Predictions of a model fitted to DFT (not first-principles results):

When Pm-3m RuAl(110) on R-3m Bi2Se3(0001) is calculated with ML-r²SCAN+rVV10 with HSE06 band edges (remark: this method failed a lab check), the electron barrier is -0.61 eV.

When a dilute Al solute in Ir [Fm-3m] is calculated with ML-r2SCAN meta-GGA, the heat of solution from its element is -1.69 eV.

When monolayer ZrS2 on ZrSiTe is calculated with ML-r²SCAN+rVV10 with HSE06 band edges (remark: this method failed a lab check), the electron barrier is 0.29 eV.

We ran ML-HSE06+D3 on a neutral Te vacancy in ScGaTe3 [Pnnm] (Te-rich) and found that its formation energy is 2.15 eV.

When CrSbS2 [P-62m] is calculated with ML-r2SCAN meta-GGA, the plasma frequency is 4.82 eV.

We ran ML-r²SCAN+rVV10 on the (11-20) LaInS3 surface [R3c] and found that its surface energy is 0.71 J/m².

We ran ML-r2SCAN meta-GGA on RbN5 [P6_3/m] and found that its shear modulus is 6.8 GPa.

We ran ML-r2SCAN meta-GGA on YNbTaSi6 [P6mm] and found that its shear modulus is 113 GPa.

We ran ML-r2SCAN meta-GGA on FrAlH4 [Pnma] and found that its shear modulus is 4.9 GPa.

When the (111) FeCoIrGa surface [F-43m] is calculated with ML-RPBE, the adsorption energy of CO by RPBE is -1.55 eV.

We ran ML-r²SCAN+D3 on amorphous Ga7As60S33 (at.%) (remark: a learned potential made the glass) and found that its estimated gap without tail states is 1.49 eV.

We ran ML-r²SCAN+rVV10 on amorphous Ti57Zr26As17 oxide (remark: a learned potential made the glass) and found that its density is 4.40 g/cm³.

We ran ML-r²SCAN+rVV10 with HSE06 band edges on Ge on Zn's site in ZnO [P4/nmm] (in the growth that favours it most) (remark: further charges may be stable) and found that its formation energy with Fermi level in mid gap is -0.69 eV.

When 1L WSSe (Se side down) supported on Cu(111) is calculated with ML-r²SCAN+rVV10, the unrelaxed work of separation is 0.73 J/m².

We ran ML-r²SCAN+rVV10 on bilayer CaIn2O4 (remark: this method failed a lab check) and found that its work of separation is 0.392 J/m².

We ran an ML model of a dielectric-dependent hybrid + spin-orbit coupling on the β-AlGaO3–β-Ga2O3 heterointerface on a (010) β-Al0.25In0.25Ga1.5O3 substrate (remark: this method failed a lab check) and found that its hole barrier from the first layer into the second is -0.01 eV.

When the AlAsP (P content 62.5%)–Ge heterointerface on a (001) GaAs substrate is calculated with ML-HSE06 + spin-orbit coupling (remark: this method failed a lab check), the hole barrier from the first layer into the second is -1.42 eV.

We ran ML-r²SCAN+U on the (110) Ti2NbO6 surface [P4_2nm] (from the bulk band edges) and found that its ionization energy is 5.37 eV.

When Li9SmIn2O9 [P31c] is calculated with ML-r2SCAN meta-GGA, the hole mass is 3.8 m_e.

We ran ML-r²SCAN+U and HSE06 on VF3·2H2O [P2_1/c] and found that its static dielectric constant is 5.32.

We ran ML-HSE06 + spin-orbit coupling on the CdSe–Al0.625Ga0.375As0.25Sb0.75 heterointerface on a (001) In0.6875Al0.3125P substrate (remark: this method failed a lab check) and found that its hole barrier from the first layer into the second is -1.26 eV.

We ran ML-GGA-PBEsol on TaFeB2 [Amm2] and found that its phonon-limited resistivity at 300 K is 34.9 μΩ cm.

When a dilute In solute in Pd [Fm-3m] is calculated with ML-r2SCAN meta-GGA, the heat of solution from its element is -2.00 eV.

We ran ML-r²SCAN+rVV10 on Cu3Au(111) bonded to LaScO3(010) (remark: this method failed a lab check) and found that its work of separation is 1.23 J/m².

We ran ML-r²SCAN+rVV10 with HSE06 band edges on monolayer α-In2Se3 (octahedral In down) on Rh(110) (remark: this method failed a lab check) and found that its electron barrier is -0.23 eV.

We ran ML-r²SCAN+rVV10 with HSE06 band edges on MgSc2S4(110) [Fd-3m] on a NdGaO3(110) [Pnma] substrate (remark: 4f levels left out) and found that its valence offset (film less substrate) is 1.68 eV.

We ran ML-r2SCAN meta-GGA on largely disordered Y3Ru on amorphous HfO2 (remark: a learned potential made the glass; this method failed a lab check) and found that its effective work function is 3.34 eV.

When LiSiC2 [I4_1/amd] is calculated with ML-r2SCAN meta-GGA, the static dielectric constant is 13.7.

When CsK2PbCl5 [Immm] is calculated with ML-r²SCAN+rVV10, the electron effective mass is 0.67 electron masses.

We ran ML-HSE06 + spin-orbit coupling on the AlAsSb (Sb content 50%)–InAlAs (In content 68.75%) heterointerface on a (001) InAs substrate (remark: this method failed a lab check) and found that its hole barrier from the first layer into the second is 0.09 eV.

We ran ML-r²SCAN+rVV10 on La2IrPt [Cm] and found that its bulk modulus is 85 GPa.

We ran ML-HSE06 hybrid DFT on LaBeB3O7 [P1] and found that its estimated band gap is 6.97 eV.